Source of all values: a machine-learned model estimating the named method's output, not calculations or measurements. Some random noise has been added.

The E_bind for neutral defects (positive if bound) obtained with surrogate HSE06 for Ca on Ti's site next to P on Ti's site in rutile TiO2 (P42/mnm) is about 3.2 eV.
In the case of one Co atom in place of a host W atom with an added N atom on top of the layer as its nearest neighbour in WSe2 monolayer, the neutral-state binding energy from surrogate HSE06 is 1.37 eV.
Surrogate r²SCAN | a film of Cu(111) on V2O5(001) (shcherbinaite type) with 0.57 ML of Al at the interface (remark: not checked against measurements) | work of separation (relaxed, with the impurity staying on whichever surface gives the lower energy) | 1.8 J m-2
According to surrogate r²SCAN, the relaxed film-substrate work of separation for Rh(111) on HfO2(001) (baddeleyite structure) with S at 5.1 atoms per nm² where the two meet (remark: not checked against measurements) equals about 0.0 J m-2.
The value we adopt for the surrogate HSE06 binding energy Eb (energy released on pairing) for neutral pair from neutral constituents of an Ag–Te defect pair (Ag_Si–Te_O) in alpha-quartz SiO2 (P3221) is 3.6 eV.
For the binding energy (positive if they attract) (between neutral defects) of the Fe_{Si}–Re_{Si} center in zinc-blende Si₀.₅Ge₀.₅ (#216, alloy in an ordered configuration), surrogate HSE06 yields 0.69 eV.
In the case of Te on the Si sublattice in the interfacial region of a-Ga0.7La0.3O1.5/Si(100) (remark: an idealized interface; a learned potential made the glass), the bulk-to-interface segregation energy from surrogate r²SCAN is -0.69 eV.
